Neural-network predictions for materials that may not exist.

formula, symmetry, functional, plasmonic FOM (−Re ε/Im ε) at 633 nm
CsSc3Ru2Sn, "P4/nmm, no. 129", ML-DFT (r2SCAN), 0.00